Estimates only: a machine-learned model predicted what each named method would give, and no value below is a calculation or measurement. Some random noise has been added.

This section concerns Au(001) deposited over 3.0 atoms of Cl per square nanometre on Al-ended Nb2AlC(0001) (211 MAX structure) (remark: not checked against measurements), whose relaxed work of adhesion in ML-estimated r2SCAN is 1.65 J/m2.
We consider a layer of Ta(110) on a substrate of N-ended ε-Fe2N-type Ta2N(11-21) with 1.2e15 atoms/cm² of N sandwiched between them (remark: not checked against measurements), for which the ML-estimated r2SCAN relaxed work of separation is 2.24 J/m2.
For reference, the ML-estimated r2SCAN separation energy per unit area (after relaxation, impurity kept on the side that minimizes the energy) for Nb(110) on ζ-Fe2N-type Mo2C(111) with 5.1e14 C atoms per square centimetre between them (remark: not checked against measurements) is 3.97 J/m2.
At the ML-estimated HSE06 level, the neutral-state binding energy for a single vanadium atom replacing Ge next to the S_Ge substitutional defect in SiGe is 1.5 eV.
The value we adopt for the ML-estimated HSE06 pairing energy (isolated neutral defects minus neutral pair, positive if bound) of a single H atom replacing Se adjacent to Zn at an interstitial site in WSe2 (P63/mmc) is 1.36 eV.
Within the ML-estimated r2SCAN+rVV10 approximation, the work of separation (relaxed, with the impurity staying on whichever surface gives the lower energy) for Cr(110) in contact with lithium niobate-type LiTaO3(10-10) across an interface containing 12.1 atoms/nm² of H (remark: this method failed a lab check: a work of adhesion's change between two substrates) takes the value 0.8 J/m2.
For the vacancy-dopant cluster In2V in germanium after capturing an extra Cr atom between lattice sites, ML-estimated HSE06 gives the trap binding energy (last interstitial only, all species neutral, positive if trapped) as 1.7 eV.
Turning to Ca(001)/WC-ended ζ-Fe2N-type W2C(110) with 1.2e15 N atoms per square centimetre between film and substrate (remark: this method has passed no lab check, and failed one on pairs that react), the ML-estimated r2SCAN+rVV10 relaxed work of separation amounts to 2.7 J/m2.
For Cu at an interstitial site at the junction of Sc (hcp) and SiGe(110) (remark: an idealized interface), the solute segregation energy (energy with the dopant at its preferred interface site less that with it in the semiconductor) at the ML-estimated r2SCAN level of theory is -2.7 eV.
According to ML-estimated HSE06, the neutral complex binding energy for the first-neighbour pair formed by Sr at a site normally held by La and an extra Cu atom between lattice sites in La2O3 (P-3m1) equals 4.5 eV.
The entry for a defect pair in germanium with a substitutional Cd atom next to Cr occupying one Ge site records the ML-estimated HSE06 association energy (energy released on pairing, with all species neutral) as about 0.4 eV.
ML-estimated r2SCAN | an interface holding O at 3/4 monolayer coverage between Rh(111) and lithium niobate-type LiNbO3(11-20) (remark: not checked against measurements) | relaxed work of separation (cost per unit area of detaching the film, with the impurity on the more favourable face) | 0.1 J/m2
ML-estimated HSE06 neutral-state binding energy for BN (F-43m) with Ta on the B sublattice sitting right next to the N_i defect: about 3.4 eV.
Turning to the VGe2 (CrSi2 type)/Si(001) interface with B occupying one Si site (remark: an idealized interface), the ML-estimated r2SCAN segregation energy (minimum dopant energy over interface sites minus its energy within the semiconductor) amounts to -0.6 eV.
[ML-estimated HSE06] The incremental interstitial binding energy for the defect in germanium made by adding one Ag atom in an interstitial position to a cluster of four N substituted next to a vacancy (remark: all defects neutral) is 2.3 eV.
For reference, the ML-estimated HSE06 binding energy (neutral pair relative to its separate neutral parts, positive if bound) for the Ni-on-Sn substitution as a nearest neighbour of the Li_Sn substitutional defect in SnO2 is 0.67 eV.
Applied to a defect pair in GaN with a single Al atom replacing Ga next to one Zr atom in an interstitial position (remark: all defects neutral), ML-estimated HSE06 gives the defect-defect binding energy as 1.1 eV.
Our ML-estimated r2SCAN estimate of the solute segregation energy (energy with the dopant at its preferred interface site less that with it in the semiconductor) for C occupying one Si site at the interface between amorphous La0.9Ga0.1O1.5 and SiGe(001) (remark: an idealized interface; a learned potential made the glass) is -1.0 eV.
